Estimated by a model fitted to DFT

estimated r2SCAN+rVV10 run on P6/mmm LaGa2(10-12) on Pm-3m TbZn(111) finished: separation work = 2.37 J m⁻²
estimated r2SCAN+rVV10 run on SrGeTeO6(11-20) [P312]/neodymium aluminate (0001) [R-3c] stack finished: separation work = 2.06 J m⁻²
estimated r2SCAN+rVV10 run on LiZn(100) [Fd-3m]/CoPt(001) [P4/mmm] stack finished: separation work = 3.28 J m⁻²
estimated r2SCAN+rVV10 run on cadmium sulfide (100) [F-43m]/rubidium iodide (100) [Fm-3m] stack finished: separation work = 0.33 J m⁻²
estimated r2SCAN+rVV10 run on Pmn21 TaIrTe4(001) on P-6m2 ZrTe(10-10) finished: separation work = 0.3 J m⁻²
estimated r2SCAN+rVV10 run on molybdenum monocarbide (11-20) [P-6m2]/rhodium silicide (111) [P213] stack finished: separation work = 4.16 J m⁻²
estimated r2SCAN+rVV10 run on tungsten(100) [Im-3m]/mercuric iodide (001) [P42/nmc] stack (remark: this method failed a lab check: work of separation) finished: separation work = 1.86 J m⁻²
estimated r2SCAN+rVV10 run on hafnium diboride (11-20) [P6/mmm]/Ni2In3(10-10) [P-3m1] stack finished: separation work = 3.16 J m⁻²
estimated r2SCAN+rVV10 run on I41md NbP(001) on Fd-3m SrPd2(111) finished: separation work = 2.34 J m⁻²
estimated r2SCAN+rVV10 run on VTc(111) [Pm-3m]/copper germanium telluride (121) [Imm2] stack finished: separation work = 3.21 J m⁻²
estimated r2SCAN+rVV10 run on zinc rhodium oxide (100) [Fd-3m]/cadmium tin arsenide (100) [I-42d] stack finished: separation work = 1.95 J m⁻²
estimated r2SCAN+rVV10 run on Ta5B6(010) [Cmmm]/AgScO2(01-12) [R-3m] stack (remark: this method failed a lab check: work of separation) finished: separation work = 2.26 J m⁻²
estimated r2SCAN+rVV10 run on copper(111)/barium tungstate (001) (scheelite structure) (remark: this method failed a lab check: a work of adhesion's change between two substrates) finished: ideal work of separation (W_sep) = 0.58 J m⁻²
estimated r2SCAN+rVV10 run on Pm-3m TbHg(110) on Immm Sr2PdO3(001) (remark: this method failed a lab check: work of separation) finished: separation work = 1.42 J m⁻²
estimated r2SCAN+rVV10 run on Nb5Te4(100) [I4/m]/ScNiSb(110) [F-43m] stack (remark: this method failed a lab check: work of separation) finished: separation work = 1.27 J m⁻²
estimated r2SCAN+rVV10 run on Fd-3m LuRh2(110) on Pnnm Zr2Se(100) finished: separation work = 2.89 J m⁻²
estimated r2SCAN+rVV10 run on nickel carbide (10-14) [R-3c]/SmRh(100) [Pm-3m] stack finished: separation work = 4.15 J m⁻²
estimated r2SCAN+rVV10 run on cadmium tin arsenide (110) [I-42d]/scandium aluminate (100) [Pnma] stack finished: separation work = 0.58 J m⁻²
estimated r2SCAN+rVV10 run on ditantalum nitride (0001) [P-31m]/ruthenium dioxide (101) [P42/mnm] stack finished: separation work = 5.78 J m⁻²
estimated r2SCAN+rVV10 run on Co2MnAl(100) [Fm-3m]/AuSn4(010) [Ccce] stack finished: separation work = 2.6 J m⁻²
estimated r2SCAN+rVV10 run on copper(110) [Fm-3m]/TbZn(110) [Pm-3m] stack finished: separation work = 2.91 J m⁻²
estimated r2SCAN+rVV10 run on titanium(0001) [P63/mmc]/ScAlN2(100) [Pmc21] [wurtzite (11-20)] stack (remark: this method failed a lab check: work of separation) finished: separation work = 3.78 J m⁻²
estimated r2SCAN+rVV10 run on selenium(10-10) [P3121]/lanthanum borate (100) [Pnma] stack finished: separation work = 0.46 J m⁻²
estimated r2SCAN+rVV10 run on Ti3AlN(100) [Pm-3m]/aluminum(110) [Fm-3m] stack finished: separation work = 2.32 J m⁻²
estimated r2SCAN+rVV10 run on Zr3Te(100) [I-4]/strontium pyrotantalate (010) [Cmcm] stack (remark: this method failed a lab check: work of separation) finished: separation work = 1.48 J m⁻²
estimated r2SCAN+rVV10 run on osmium diphosphide (101) [Pnnm]/barium titanate (010) [Amm2] stack finished: separation work = 1.2 J m⁻²
estimated r2SCAN+rVV10 run on I4/mmm RbAgO(110) on Pmc21 AlGaN2(100) [wurtzite (11-20)] finished: separation work = 0.64 J m⁻²
estimated r2SCAN+rVV10 run on thallium(0001)/N-terminated ditantalum nitride (0001) (ε-Fe2N structure) (remark: this method has passed no lab check, and failed one on pairs that react) finished: ideal work of separation (W_sep) = 0.95 J m⁻²
estimated r2SCAN+rVV10 run on P42/mnm IrO2(101) on P4/nmm LaOF(101) (remark: this method failed a lab check: work of separation) finished: separation work = 1.47 J m⁻²
estimated r2SCAN+rVV10 run on P63/mmc Tc(10-10) on P-3m1 MgCl2(0001) (remark: this method failed a lab check: work of separation) finished: separation work = 0.33 J m⁻²
estimated r2SCAN+rVV10 run on iron monostannide (0001) [P6/mmm]/lanthanum bromide (10-10) [P63/m] stack (remark: this method failed a lab check: work of separation) finished: separation work = 0.42 J m⁻²
estimated r2SCAN+rVV10 run on lutetium phosphate (100) [I41/amd]/strontium uranate (01-12) [R-3m] stack finished: separation work = 0.88 J m⁻²